Output of a DFT surrogate (not first-principles results).

We ran ML-r²SCAN+rVV10 on the (21-31) surface of Y6MoO12 [R-3] and found that its ionization potential is 5.96 eV.

We ran ML-r²SCAN+rVV10 with HSE06 band edges on an Au(110) contact to single-layer HfSe$_{2}$ (remark: this method failed a lab check) and found that its electron barrier is 0.23 eV.